## Sr₅Cd₂Cu₅F (Cmcm)
ML-r2SCAN+rVV10 results
visible light transmission (VLT) through a 10 nm film: 42.8 %

## MnAgAuZn₂ (Cmcm)
ML-r2SCAN meta-GGA results
visible light transmission (VLT) through a 10 nm film: 25.6 %

## Yb₂MnBi₃ (P-3m1)
ML-r2SCAN+rVV10 results
visible light transmission (VLT) through a 10 nm film: 31.4 %

## Ti₃Pt₂Zn₃ (P-62m)
ML-r2SCAN meta-GGA results
visible light transmission (VLT) through a 10 nm film: 21.9 %

## NbNSi (Cmcm)
ML-r2SCAN meta-GGA results
visible light transmission (VLT) through a 10 nm film: 23.8 %

## Sn4Cu5In (P4/mmm)
ML-r2SCAN meta-GGA results
visible light transmission (VLT) through a 10 nm film: 19.5 %

## Ca₈Co₃Ir₄PdC₄ (P4/mmm)
ML-r2SCAN meta-GGA results
visible light transmission (VLT) through a 10 nm film: 36.9 %

## CaSi2In10 (Cmcm)
ML-r2SCAN meta-GGA results
visible light transmission (VLT) through a 10 nm film: 12.4 %

## Y₁₅CdIn₇Ni₁₂Ag₃ (Pnc2)
ML-r2SCAN meta-GGA results
visible light transmission (VLT) through a 10 nm film: 26.5 %

## Ca₂Pt₃Bi₂ (C2/m)
ML-r2SCAN meta-GGA results
visible light transmission (VLT) through a 10 nm film: 30.2 %

## La3Cu7Ga4 (C2/m)
ML-r2SCAN meta-GGA results
visible light transmission (VLT) through a 10 nm film: 24.3 %

## TbAsS (Pnma)
ML-r2SCAN meta-GGA results
visible light transmission (VLT) through a 10 nm film: 37.0 %

## Ca2Ag2Ga (Immm)
ML-r2SCAN meta-GGA results
visible light transmission (VLT) through a 10 nm film: 39.4 %

## Pd6RhBi (P4/mmm)
ML-r2SCAN meta-GGA results
visible light transmission (VLT) through a 10 nm film: 18.4 %

## Si21B7Au20 (P2/c)
ML-r2SCAN meta-GGA results
visible light transmission (VLT) through a 10 nm film: 21.7 %

## TaIr₄Ga₃ (I4/mmm)
ML-r2SCAN meta-GGA results
visible light transmission (VLT) through a 10 nm film: 20.9 %